Surrogate-model predictions for possibly hypothetical materials (not simulated directly):

Formula, Space group, Case, Functional, Defect formation enthalpy ΔH_f [eV]
orthorhombic Li2 Mg1 O4 Zr1, Pmn21, "neutral vacant oxygen site, O-rich", ML-r²SCAN+U, 6.84
rhombohedral Bi2 S2 Se1, R3m, "neutral vacant sulfur site, S-rich", ML-r2SCAN, 1.80
orthorhombic Ca1 Fe1 In1, Cmmm, "neutral vacant indium site, In-rich", ML-r2SCAN, 1.76
hexagonal Al1 Fe3 Hf2, P63/mmc, "neutral vacant aluminum site, Al-rich", ML-r2SCAN, 3.43
tetragonal As1 Pt1 Zr1, I41md, "neutral vacant arsenic site, As-rich", ML-r2SCAN, 2.18
double perovskite La2MgMnO6, -, "neutral vacant oxygen site, O-rich", ML-HSE06, 4.16
cubic Ca1 In1 Mg1 Y1, F-43m, "neutral vacant yttrium site, Y-rich", ML-r2SCAN, 1.23
Ba2AlNbO6, P21/c, "neutral O vacancy, O-rich", ML-r2SCAN, 6.52
monoclinic Ag3 Cd2 O6 Sm1, C2/m, "neutral vacant samarium site, Sm-rich", ML-r2SCAN, 12.28
hexagonal Hf2 Sc1 Ti3, P-62m, "neutral vacant titanium site, Ti-rich", ML-r2SCAN, 2.15
tetragonal Pd9 Ti1 Y2, P4/mmm, "neutral vacant yttrium site, Y-rich", ML-r2SCAN, 4.80
tetragonal B1 C3 Sc3, P4/mmm, "neutral vacant boron site, B-rich", ML-r2SCAN, 3.34
tetragonal Cr4 Mo1 Pt5, P4/mmm, "neutral vacant platinum site, Pt-rich", ML-r2SCAN, 2.62
TmMo2B6, Immm, "neutral Tm vacancy, Tm-rich", ML-r2SCAN, 3.50
rhombohedral Bi3 Ca1, R-3m, "neutral vacant calcium site, Ca-rich", ML-r2SCAN, 2.40
monoclinic Mn5 Mo7 N12, C2/m, "neutral vacant nitrogen site, N-rich", ML-r2SCAN, 1.02